Surrogate-model predictions

bulk 2H-WSe2, diffusion of interstitial F, singly positive by estimated r2SCAN -> migration barrier 1.34 eV
CaF2 in Fm-3m, Na at the Ca position complexed with P at the Ca position by surrogate HSE06 -> binding energy (positive if bound) for (Na_Ca–P_Ca)[4-] formed from Na_Ca[-] + P_Ca[3-] -0.81 eV
cubic diamond (C), substitutional Mo atom complexed with a H interstitial by estimated HSE06 -> binding energy (positive if bound) for neutral defects 2.29 eV
molybdenite (MoS2) in P63/mmc, Ag at the Mo position complexed with Te at the S position by surrogate HSE06 (remark: shallow levels aren't counted) -> (-/2-) CTL above the VBM 0.97 eV
ZrO2 in P42/nmc, Ta migration by the interstitial mechanism, tetragonal, charge +3 by ML-HSE06 -> migration barrier 2.2 eV
GaN, In at the Ga position complexed with a Cr interstitial by ML-estimated HSE06 -> binding energy (positive if bound) for neutral defects 0.13 eV
Ge, diffusion of interstitial C, singly negative by estimated r2SCAN -> migration barrier 0.47 eV
monoclinic HfO2, diffusion of interstitial Ti, net charge 0 by ML-r2SCAN -> migration barrier 2.73 eV
sinoite (Si2N2O), Cl at the N position complexed with a H interstitial by estimated HSE06 -> binding energy (positive if bound) for (Cl_N–H_i)[3-] formed from Cl_N[2-] + H_i[-] -0.58 eV
beta-Si3N4 in P63/m, Be on Si's site next to Cd on Si's site by estimated HSE06 -> binding energy (positive if bound) for E_F at the VBM 1.26 eV
theta-Al2O3, F at the O position complexed with In at the Al position by estimated HSE06 -> binding energy (positive if bound) for (F_O–In_Al)[-] formed from F_O[-] + In_Al[0] 1.58 eV
cubic In2O3, Fe at the In position complexed with Ga at the In position by ML-estimated HSE06 -> binding energy (positive if bound) for (Fe_In–Ga_In)[2+] formed from Fe_In[+] + Ga_In[+] 0.01 eV
hafnon (HfSiO4), Al at the Hf position complexed with Ge at the Hf position by surrogate HSE06 -> binding energy (positive if bound) for (Al_Hf–Ge_Hf)[3-] formed from Al_Hf[-] + Ge_Hf[2-] -0.31 eV
cubic Y2O3 in Ia-3, C on O's site next to interstitial F by ML-HSE06 -> binding energy (positive if bound) for E_F at midgap 2.36 eV
rutile (TiO2), As at the O position complexed with a Ti vacancy by estimated HSE06 -> binding energy (positive if bound) for (As_O–V_Ti)[3+] formed from As_O[7+] + V_Ti[4-] 4.26 eV
zinc blende ZnS, C at the S position complexed with P at the S position by ML-predicted HSE06 -> binding energy (positive if bound) for (C_S–P_S)[0] formed from C_S[0] + P_S[0] 1.09 eV
AlN, Hf at the Al position complexed with a Mn interstitial by surrogate HSE06 -> binding energy (positive if bound) for E_F at the VBM -1.65 eV
alpha-SnO, Lu at the Sn position complexed with Mg at the Sn position by ML-predicted HSE06 -> binding energy (positive if bound) for neutral defects 0.15 eV
rutile GeO2, P at the O position complexed with Ti at the Ge position by ML-HSE06 (remark: shallow levels aren't counted) -> (+/0) CTL above the VBM 1.62 eV
4H-SiC, F at the Si position complexed with P at the C position by ML-estimated HSE06 -> binding energy (positive if bound) for E_F at the CBM 3.5 eV
diamond cubic Si in Fd-3m, As on Si's site next to interstitial Co by ML-predicted HSE06 (remark: shallow levels aren't counted) -> (2+/+) CTL above the VBM 0.66 eV
beta-Ga2O3 in C2/m, C at the Ga position complexed with C at the O position by ML-estimated HSE06 (remark: shallow levels aren't counted) -> (5+/3+) CTL below the CBM 2.41 eV
tungstenite (WS2) in P63/mmc, Fe at the W position complexed with Na at the W position by ML-estimated HSE06 -> binding energy (positive if bound) for E_F at the VBM 0.65 eV
A-type La2O3, Nb at the La position complexed with Y at the La position by ML-estimated HSE06 (remark: shallow levels aren't counted) -> (2+/+) CTL above the VBM 3.71 eV